{"formula": "intermetallic Ag2Au2Zn5", "sg": "C2/m", "xc": "ML-DFT (r2SCAN)", "bulk modulus [GPa]": 109}
{"formula": "Hf5O9S", "sg": "P21/c", "xc": "ML-r²SCAN and HSE06", "static dielectric constant": 19}
{"formula": "rhombohedral KErTe2(10-14) covered by trigonal BaMg2P2(0001)", "xc": "ML-r²SCAN+rVV10", "remark": "this method failed a lab check", "work of separation [J/m²]": 0.7}
{"formula": "cubic Ag(110) on top of orthorhombic Si2CN4(100)", "xc": "ML-r²SCAN+rVV10 with HSE06 band edges", "remark": "this method failed a lab check", "electron barrier [eV]": 3.4}
{"formula": "BaCuNi(PO4)2", "sg": "P-1", "case": "(01-1) slab", "xc": "ML-r²SCAN+U", "surface energy [J/m²]": 0.6}
{"formula": "Ba3Si4Te", "sg": "P2", "xc": "ML-r²SCAN+rVV10", "shear modulus [GPa]": 18}
{"formula": "SiC4", "sg": "Pn-3m", "case": "Si-site P", "xc": "ML-r²SCAN with HSE06 band edges", "remark": "further charges may be stable", "transition level above valence band (+1/0) [eV]": 2.5}
{"formula": "Ba2Pd4Bi3Sb (barium palladium bismuth antimonide)", "sg": "P-4m2", "case": "(100) slab", "xc": "an ML model of the study of adsorption in HSE06+D4 (starting from r²SCAN's structures)", "adsorption energy of F by HSE06+D4 [eV]": -1.4}
{"formula": "Zn", "sg": "I4/mmm", "case": "dilute Sn solute", "xc": "ML-DFT (r2SCAN)", "heat of solution from its element [eV]": 0.8}
{"formula": "intermetallic Ba7Sr8Mg4Pb2", "sg": "P6/mmm", "xc": "ML-DFT (r2SCAN)", "formation energy [eV per atom]": -0.2}
{"formula": "ZrSi3 (zirconium silicide)", "sg": "P6_3/mcm", "xc": "ML-r²SCAN+U+rVV10", "remark": "without LO-TO splitting", "highest zone-center phonon frequency [cm⁻¹]": 424}
{"formula": "NiAl(110) on LiYF4(112) (scheelite structure)", "xc": "ML-r²SCAN+rVV10 with HSE06 band edges", "electron barrier [eV]": 3.8}